Compound	Space group	Functional	Volumetric mass density [g/cm3]
LuCo3Rh4O12	Im-3	ML-r2SCAN+U	7.96